Properties predicted by machine learning for real and hypothetical materials.

intermetallic CaLa₂Ag₄Al₇ (space group No. 71); ML-DFT (r2SCAN); shear modulus G 45.3 GPa
C14 Laves phase ZrRu₂, interchange of one Ru atom and one Zr atom, charge: 0; ML-DFT (r2SCAN); formation energy of a close antisite pair 1.78 eV
interface of β-Al₀.₇₅In₀.₂₅GaO₃ with β-Al₁.₂₅Ga₀.₇₅O₃, coherently strained to (001)-oriented β-Ga₂O₃; an ML model of a dielectric-dependent hybrid + spin-orbit coupling (remark: this method failed a lab check); barrier height for holes going from β-Al₀.₇₅In₀.₂₅GaO₃ to β-Al₁.₂₅Ga₀.₇₅O₃ 0.16 eV
palladium aluminum boride (Pd₅AlB) (space group No. 123), (112) face; ML-RPBE; DFT (RPBE) adsorption energy for O* 0.08 eV
intermetallic Y₄₀Ti₃Al₉Os₄ (space group No. 194); ML-DFT (r2SCAN); average linear thermal expansion coefficient at 300 K 9.8 ×10⁻⁶ K⁻¹
lanthanum manganese oxide (La₂MnO₄) (space group No. 135); ML-DFT (r2SCAN); B0 117 GPa
Na₂In₂GeSe₆ (space group No. 99); ML-hybrid DFT (HSE06); predicted energy band gap 2.25 eV
Nb3I7 (space group C2/c); ML-DFT (r2SCAN); predicted energy band gap 0.67 eV
AgIr on amorphous HfO2; ML-DFT (r2SCAN) (remark: a learned potential made the glass; this method failed a lab check); effective work function (EWF) 4.10 eV
Zn₂AlAsO₆ (space group No. 15), hydrogen interstitial defect, in the growth that favours it most; ML-r2SCAN with HSE06 band edges (remark: further charges may be stable); defect formation energy at mid-gap 0.34 eV
In(101) on MgF2(101) (rutile structure); ML-r2SCAN+rVV10 with HSE06 band edges; Schottky barrier Φn 2.68 eV
calcium iridium oxide (CaIrO₃) (space group No. 62), (210) face; ML-DFT (r2SCAN); WF 4.83 eV
MgTeO₃ (space group No. 148), temperature: 300; ML-DFT (r2SCAN); isotropic average of the lattice thermal conductivity tensor at 300 K without isotopic disorder (phonon Boltzmann equation, r2SCAN meta-GGA) 8.7 W/(m·K)
Al8BiP7 (space group F-43m), (100) surface; ML-r2SCAN+rVV10; specific surface energy 1.27 J/m²
radium calcium hafnium oxide (Ra₄CaHf₅O₁₅) (space group No. 166); ML-DFT (r2SCAN) (remark: without LO-TO splitting); highest Γ-point phonon frequency 791 cm^-1
Sb₂S₃ (100) on a LaMg (110) substrate; ML-r2SCAN+rVV10 (remark: this method failed a lab check); work of separation per unit area 2.51 J/m²
intermetallic Fe₃Cu₇(310) (space group No. 12); ML-DFT (r2SCAN); WF 4.66 eV
amorphous Si43B30P27 oxide; ML-DFT (r2SCAN) (remark: a learned potential made the glass); static relative permittivity 4.02
Li impurity in Pt at T = 650 K; ML-DFT (r2SCAN); grain boundary segregation free energy 0.02 eV
CuIrF6 (space group P-1); ML-hybrid DFT (HSE06); high-frequency dielectric constant ε∞ 3.10
silver beryllium phosphide (AgBeP) (space group No. 129); ML-DFT (r2SCAN) (remark: without LO-TO splitting); highest Γ-point phonon frequency 538 cm^-1
CaAs₂O₆ (space group No. 162), carbon dopant on an arsenic site; ML-DD-RSH-CAM (remark: further charges may be stable); trap level Et − Ev (1-/0) 3.66 eV
TaNb14Ir (space group P42/m); ML-r2SCAN, from the Fermi surface; ⟨ωp⟩ 6.03 eV
intermetallic La₁₂Co₅Ga (space group No. 71); ML-DFT (r2SCAN); predicted energy band gap 0.00 eV